Learned estimates of DFT results for real and hypothetical materials (not simulated directly)

With ML-r2SCAN meta-GGA, we obtain for Ti₄Ni₃Sc (R3̄m) a Debye characteristic temperature of 358 K.
With ML-r²SCAN shifted to the HSE06 gap, we obtain for Ba₂CaRb₂CuH₁₄ (C2/c) a predicted offset of the absorption onset above the band gap of 0.137 eV.
Calculations on TiMnIr₂ (Fm3̄m) with ML-r2SCAN meta-GGA yield a Fermi-level spin polarization magnitude of 46.6 %.
With ML-r2SCAN meta-GGA, we obtain for MoTa5N5 (C2/m) an energy of cohesion of 7.38 eV per atom.
With ML-r²SCAN+U, we obtain for CaMn₃Nb₆ (P2₁/c) a maximum local spin magnetic moment μ_spin within a sphere of 3.33 μ_B.
With ML-r2SCAN meta-GGA, we obtain for Au₁₂Zn₆In (R3̄) a Ranganathan–Ostoja-Starzewski anisotropy index of 2.31.
With ML-r2SCAN meta-GGA, we obtain for Sr3Al7 (Im-3m) a transverse contraction ratio of 0.196.
With ML-HSE06 hybrid DFT, we obtain for the (331) face of sodium monouranate (Na₂UO₄) (Fd3̄m) (from the bulk band edges) an EA of 2.47 eV.